Rough figures, taken from calculations and perturbed at random.

The table lists the approximate HSE binding energy E_b (> 0 is attractive) for neutral defects for the (Ti_Si + V_C) complex in 4H-SiC (P6_3mc, No. 186) as about 1.46 eV.
We report the approximate HSE segregation energy E_seg from the In0.25Ga0.75N interior for the In0.25Ga0.75N/GaN(0001) heterojunction with an interfacial Bi_N defect (2.85×10¹⁴ per cm²) as 0.00 eV.
Evaluating the binding energy E_b (> 0 is attractive) for C_N⁻ + Fe_Ga⁰ -> (C_N-Fe_Ga)⁻ for C on N's site next to Fe on Ga's site in wurtzite GaN (P63mc) with approximate HSE gives about -0.03 eV.
For LaAl0.75Y0.25O3/CaHf0.25Sn0.75O3 on SrTiO3(001), the valence band offset of LaAl0.75Y0.25O3 with respect to CaHf0.25Sn0.75O3 at the approximate dielectric-dependent hybrid + SOC level of theory is 0.86 eV.
We report the approximate HSE binding energy E_b (> 0 is attractive) for As_N⁰ + O_N⁺ -> (As_N-O_N)⁺ for the (As_N + O_N) complex in alpha-GaN as -0.04 eV.
